ML-r2SCAN+rVV10 gives strontium titanate (110) with a zinc orthostannate (010) [spinel (110)] overlayer (remark: this method failed a lab check) a work of separation (WoS) of 1.91 J m⁻². ML-r2SCAN+rVV10 gives thallium fluoride (100) with a bcc tungsten (110) overlayer (remark: this method failed a lab check) a work of separation (WoS) of 0.80 J m⁻². ML-r2SCAN+rVV10 predicts that magnesium silicon nitride (010) with a zirconium germanate (001) overlayer (remark: this method failed a lab check) has a work of separation (WoS) of 2.93 J m⁻². ML-r2SCAN+rVV10 predicts that titanium(III) oxide (01-12) with a nickel antimonide (10-10) overlayer, coincidence cell 2 (remark: this method failed a lab check) has a work of separation (WoS) of 0.97 J m⁻². ML-r2SCAN+rVV10 predicts that tantalum pentoxide (100) with a Bi2OS2 (001) overlayer (remark: this method failed a lab check) has a work of separation (WoS) of 0.65 J m⁻². ML-r2SCAN+rVV10 gives yttrium fluoride (010) with a scandium disilicate (010) overlayer (remark: this method failed a lab check) a work of separation (WoS) of 1.08 J m⁻². ML-r2SCAN+rVV10 predicts that lanthanum yttrium oxide (110) with an aluminum fluoride (0001) overlayer (remark: this method failed a lab check) has a work of separation (WoS) of 1.92 J m⁻². ML-r2SCAN+rVV10 predicts that InGaN2 (110) [wurtzite (10-10)] with a tetragonal zirconia (001) overlayer (remark: this method failed a lab check) has a work of separation (WoS) of 1.56 J m⁻². ML-r2SCAN+rVV10 gives P-3m1 Sm2O2S(01-11) on Pnma LaLuO3(001) (remark: this method failed a lab check) a work of separation (WoS) of 1.31 J m⁻². ML-r2SCAN+rVV10 gives BaMg2Sb2 (10-11) with a niobium diselenide (0001) overlayer (remark: this method failed a lab check) a work of separation (WoS) of 0.62 J m⁻². ML-r2SCAN+rVV10 gives Fm-3m Al(100) on I-42d CuBS2(103) (remark: this method failed a lab check) a work of separation (WoS) of 1.13 J m⁻². ML-r2SCAN+rVV10 gives indium (001) with a BaCu2O2 (101) overlayer (remark: this method failed a lab check) a work of separation (WoS) of 1.07 J m⁻². ML-r2SCAN+rVV10 predicts that rhombohedral indium monoselenide (0001) with a Si3Ge (112) [diamond structure (110)] overlayer (remark: this method failed a lab check) has a work of separation (WoS) of 0.34 J m⁻². ML-r2SCAN+rVV10 predicts that aluminum nitride (10-10) with a LaCu2 (0001) overlayer (remark: this method failed a lab check) has a work of separation (WoS) of 2.14 J m⁻². ML-r2SCAN+rVV10 gives copper gallium diselenide (103) with a titanium (10-11) overlayer (remark: this method failed a lab check) a work of separation (WoS) of 3.08 J m⁻². ML-r2SCAN+rVV10 predicts that silver (111) with a beryllium oxide (11-20) overlayer (remark: this method failed a lab check) has a work of separation (WoS) of 0.60 J m⁻².